Estimates, from a fitted model

Table. ML-estimated longitudinal sound velocity [m/s].
S2Se is 2769
Nd₃Co(CN)₃ is 5377
Mg2.98Y0.02Sb2 is 3885
Na2Cd(ZrSe3)2 is 3383
BaHg₃S₄ (#186) is 3128
Zn₃Al₂Ge₃O₁₂ is 7172
Dy6MnTe2 is 3506
YCuSb (#216) is 4619
BaSrFe₄S₈ is 4019
FePO₃ is 6334
SrPt2S3 is 3662
LiEu₆FeSi₄ is 3769
KBi₅S₈ (#12) is 3147
Mn₁.₀₇₁K₀.₀₂Ba₀.₀₀₉Te₀.₉Co₀.₁ is 3429
CsZr₂F₉ is 3338
Ta₂.₉₆P₀.₀₄N₅ is 6331